a-Ag0.1Te0.82Se0.08; ML-r2SCAN+rVV10 (remark: a learned potential made the glass); mass per unit volume 6.1 g/cm^3
Hf5Al6RhC8 (Pm-3m); ML-r2SCAN, quasi-harmonic to first order; average linear CTE at 300 K (r2SCAN) 6 ×10⁻⁶ K⁻¹
W5Si3 contact on ZnO (10-10); ML-r2SCAN with HSE06 band edges (remark: this method failed a lab check); φ_Bn -0.1 eV
Zn(O2)F2 (C2/m); ML-HSE; predicted band-gap energy 4.9 eV
a-Ga0.33Ge0.22Te0.45; ML-r2SCAN+rVV10 (remark: a learned potential made the glass); mass per unit volume 5.4 g/cm^3
a-Al0.44Si0.38P0.18O1.87; ML-r2SCAN+rVV10 (remark: a learned potential made the glass); tensile modulus 77 GPa
4H SiC(11-20) on P-3m1 Er2O2Se(0001); ML-r2SCAN+rVV10 with HSE06 band edges (remark: 4f levels left out); E_v(film) - E_v(substrate) 0.5 eV
PbO (Fm-3m), (110) slab; ML-r2SCAN+rVV10; IP 4.4 eV
a-Al0.74Y0.16Ti0.1O1.55; ML-r2SCAN with HSE06's shift (remark: a learned potential made the glass; this method failed a lab check); predicted Tauc gap 4.5 eV
K2BeO2 (P21/c); ML-HSE; predicted band-gap energy 4.5 eV
Zn2NH (I41/amd), H vacancy; ML-DD-RSH-CAM (remark: further charges may be stable); (+1/0) thermodynamic transition level above the valence band edge 2.0 eV
InP/In0.625Ga0.375As0.5625Sb0.4375 on InP(001); ML-HSE06 + spin-orbit coupling (remark: this method failed a lab check); E_v(first layer) - E_v(second layer) -1.0 eV